Machine-learning estimates, not calculations

formula & method & interface separation energy [J/m²] \\
\hline
P6_3/mcm Y5Si3 (10-10) grown on Fm-3m ZrN (100) & ML-r2SCAN+rVV10 & 1.79 \\